A substitutional Al impurity at the Hf site (AlHf) in MgHfS3 (space group Pnma, #62) was studied in ML-HSE (remark: further charges may be stable), where its (-/0) CTL above the VBM equals 0.32 eV.
Within ML-HSE, Cd on the S site (CdS) in Mg2CdS3 (space group Cc, #9) (remark: further charges may be stable) is found to have a (-/0) CTL above the VBM of 3.54 eV.
Within ML-r2SCAN with HSE06 band edges, a substitutional N impurity at the S site (NS) in Ca5SeS4 (space group I4/mmm, #139) (remark: further charges may be stable) is found to have a (-/0) CTL above the VBM of 1.30 eV.
Within ML-HSE, a substitutional Mg impurity at the Al site (MgAl) in InAl7As8 (space group F-43m, #216) (remark: further charges may be stable) is found to have a (-/0) CTL above the VBM of 0.09 eV.
Within ML-HSE, Mg on the Se site (MgSe) in magnesium selenide (space group I-43d, #220) (remark: further charges may be stable) is found to have a (-/0) CTL above the VBM of 3.48 eV.
P on the Sr site (PSr) in RaSrMgP2 (space group Cmc2_1, #36) was studied in ML-r2SCAN with HSE06 band edges (remark: further charges may be stable), where its (-/0) CTL above the VBM equals 1.13 eV.
S on Al's site in Ag2AlSbS4 (space group P1) was studied in ML-HSE (remark: further charges may be stable), where its (-/0) CTL above the VBM equals 0.65 eV.
Within ML-r2SCAN with HSE06 band edges, Rb vacancy in RbMgP3O9 (space group P-6c2) (remark: further charges may be stable) is found to have a (-/0) CTL above the VBM of 1.59 eV.
Ta vacancy in Ta2Ni2GaSb (space group I-42d) was studied in ML-r2SCAN with HSE06 band edges (remark: further charges may be stable), where its (-/0) CTL above the VBM equals 0.52 eV.
Within ML-r2SCAN with HSE06 band edges, Se on Al's site in Al2Se3 (space group P61) (remark: further charges may be stable) is found to have a (-/0) CTL above the VBM of 0.97 eV.
Within ML-HSE, Ge vacancy in KGeSb (space group Pnma) (remark: further charges may be stable) is found to have a (-/0) CTL above the VBM of 1.18 eV.
Within ML-HSE, a substitutional Ca impurity at the Mo site (CaMo) in magnesium molybdate (space group C2/m, #12) (remark: further charges may be stable) is found to have a (-/0) CTL above the VBM of 2.65 eV.
A substitutional F impurity at the S site (FS) in niobium trisulfide (space group P2_1/c, #14) was studied in ML-HSE (remark: further charges may be stable), where its (-/0) CTL above the VBM equals 0.73 eV.
Within ML-HSE, Ta on Sn's site in Ag2MgSnTe4 (space group I-42m) (remark: further charges may be stable) is found to have a (-/0) CTL above the VBM of 1.05 eV.
Within ML-r2SCAN+rVV10 with HSE06 band edges, a substitutional Mn impurity at the Ho site (MnHo) in CsHoZnTe3 (space group Cmcm, #63) (remark: further charges may be stable; 4f levels left out) is found to have a (-/0) CTL above the VBM of 0.41 eV.
N on S's site in CuInSiS4 (space group I-4) was studied in ML-HSE (remark: further charges may be stable), where its (-/0) CTL above the VBM equals 1.16 eV.